In place of calculations or measurements, all entries below give a machine-learned model's estimate of what the named method would yield. Some random noise has been added.

Evaluating the interface segregation energy (referenced to the dopant inside the semiconductor, negative if the best interface site attracts it) for an interstitial Ag atom located at the Si(001)/HfMo2 boundary (remark: an idealized interface) with surrogate r2SCAN gives -2.28 eV.
For an interstitial Pd atom and P at a site normally held by O side by side in CeO2 (Fm-3m), surrogate HSE06 gives the association energy (energy released on pairing, with all species neutral) as 3.87 eV.
Here the pair binding energy (neutral charge states, negative if unbound) for a defect pair in ZnSe with As at a site normally held by Se next to the C_i defect is given by surrogate HSE06 as 2.67 eV.
The entry for Te occupying one O site directly beside the Hf-on-Mg substitution in rock-salt MgO records the surrogate HSE06 pair binding energy (neutral charge states, negative if unbound) as about -0.36 eV.
The segregation energy for the Ni2Ge/Ge(110) heterointerface hosting the Cl_i defect (remark: an idealized interface), according to surrogate r2SCAN, is -3.2 eV.
Surrogate r2SCAN | the Te_Ge substitutional defect at the interface of Ge(001) with an overlayer of RhSi (FeSi type) (remark: an idealized interface) | interfacial segregation energy (energy at the preferred interface site, taking the semiconductor interior as zero) | -1.9 eV
The table lists the surrogate r2SCAN dopant segregation energy (best interface site relative to the semiconductor interior, negative if the interface is preferred) for the VRh/Si(001) interface with Ga on the Si sublattice (remark: an idealized interface) as -0.5 eV.
In this work, the impurity-modified work of separation for B-ended aluminium diboride-type HfB2(0001) coated with W(110), with 5.9 atoms of C per square nanometre at the boundary (remark: not checked against measurements) at the surrogate r2SCAN level is 3.2 J/m².
Checked the surrogate HSE06 neutral-pair binding energy for a complex of the Mg-on-Ge substitution and Si on a host lattice site at nearest-neighbour separation in germanium and got about 0.01 eV.
At the surrogate HSE06 level, the binding energy (drop in energy from two distant neutral defects to one neutral pair) for substitutional Se on the O site paired with an interstitial Zn atom at nearest-neighbour distance in fluorite CeO2 is about 0.1 eV.
Next is the Al interstitial where amorphous ScTaO4 meets SiGe(001) (remark: an idealized interface; a learned potential made the glass), where surrogate r2SCAN puts the segregation energy (final minus initial energy as the dopant leaves the semiconductor interior for the best interface site) at -4.49 eV.
In the surrogate r2SCAN description of the Bi_Ge substitutional defect at the interface of Ge(111) with an overlayer of Sn (white tin) (remark: an idealized interface), the segregation energy (energy change on moving the dopant from inside the semiconductor to its most stable interface site) is about -1.4 eV.
For an interstitial Mn atom at the boundary between SiGe(110) and a film of Pt2Si (remark: an idealized interface), surrogate r2SCAN gives the segregation energy (best interface site versus semiconductor bulk, negative values favour pile-up) as -2.26 eV.
The interfacial segregation energy for Se on the Si sublattice at the buried interface of amorphous B0.9Hf0.1O1.55-covered Si(001) (remark: an idealized interface; a learned potential made the glass), according to surrogate r2SCAN, is -0.7 eV.
Within the surrogate r2SCAN+rVV10 approximation, the relaxed separation work (lower of the values for leaving the impurity on the film or on the substrate) for CuZn(110)/Mg-ended cubic perovskite-type KMgF3(001) with 0.25 ML of F between film and substrate (remark: this method failed a lab check: a work of adhesion's change between two substrates) takes the value 0.6 J/m2.
